Machine-learning estimates (not calculations):

1. La4Sn3GeP8Cl4 (Pca21), temperature: 300: ML-r2SCAN meta-GGA average lattice thermal conductivity κL at 300 K without isotope scattering (Boltzmann transport equation, r2SCAN) 1.36 W/(m·K)
2. rhombohedral B₇AsP₆ (R3, no. 146), temperature: 300: ML-r2SCAN meta-GGA average lattice thermal conductivity κL at 300 K without isotope scattering (Boltzmann transport equation, r2SCAN) 234 W/(m·K)
3. trigonal Ba₇Ra₂Nb₂Al₁₆O₃₈ (P31m, no. 157): ML-r2SCAN meta-GGA average lattice thermal conductivity κL at 300 K without isotope scattering (Boltzmann transport equation, r2SCAN) 1.71 W/(m·K)
4. NaLuMg6Se8 (R3m): ML-r2SCAN meta-GGA average lattice thermal conductivity κL at 300 K without isotope scattering (Boltzmann transport equation, r2SCAN) 8.0 W/(m·K)
5. hexagonal Si₉O₃N₁₀ (P6₃, no. 173): ML-r2SCAN meta-GGA average lattice thermal conductivity κL at 300 K without isotope scattering (Boltzmann transport equation, r2SCAN) 69 W/(m·K)
6. monoclinic Cu(OH)F (P2₁/c, no. 14), at a temperature of 300 K: ML-r2SCAN+rVV10 κ_lat without phonon-isotope scattering 7.4 W/(m·K)
7. tetragonal ZrC₂O₆ (P4₂/m, no. 84), at a temperature of 300 K: ML-r2SCAN meta-GGA κ_lat without phonon-isotope scattering 2.24 W/(m·K)
8. triclinic calcium vanadium gallium fluoride (Ca₂VGaF₈) (P1̄, no. 2), at a temperature of 300 K: ML-r2SCAN meta-GGA κ_lat without phonon-isotope scattering 2.31 W/(m·K)
9. trigonal indium aluminum sulfide (InAl₃S₆) (P3₁, no. 144): ML-r2SCAN+rVV10 average lattice thermal conductivity κL at 300 K without isotope scattering (Boltzmann transport equation, r2SCAN) 3.8 W/(m·K)
10. orthorhombic sodium cadmium indium selenide (NaCd₂InSe₄) (Pmn2₁, no. 31), temperature: 300: ML-r2SCAN+rVV10 average lattice thermal conductivity κL at 300 K without isotope scattering (Boltzmann transport equation, r2SCAN) 1.65 W/(m·K)
11. monoclinic C₇H₄ONBr (P2₁, no. 4), at a temperature of 300 K: ML-r2SCAN meta-GGA κ_lat without phonon-isotope scattering 1.55 W/(m·K)
12. orthorhombic As₂MoO₆ (Ibam, no. 72), at a temperature of 300 K: ML-r2SCAN meta-GGA κ_lat without phonon-isotope scattering 1.91 W/(m·K)
13. monoclinic B₃ScS₆ (P2₁/m, no. 11), temperature: 300: ML-r2SCAN+rVV10 average lattice thermal conductivity κL at 300 K without isotope scattering (Boltzmann transport equation, r2SCAN) 4.6 W/(m·K)
14. GeSi7 (I-43m), at 300 K: ML-r2SCAN meta-GGA κ_lat without phonon-isotope scattering 65 W/(m·K)
15. monoclinic Tm₃O₄F (C2/c, no. 15), temperature: 300: ML-r2SCAN meta-GGA average lattice thermal conductivity κL at 300 K without isotope scattering (Boltzmann transport equation, r2SCAN) 5.6 W/(m·K)
16. rhombohedral YbGa₃(BO₃)₄ (R32, no. 155), at a temperature of 300 K: ML-r2SCAN meta-GGA κ_lat without phonon-isotope scattering 4.3 W/(m·K)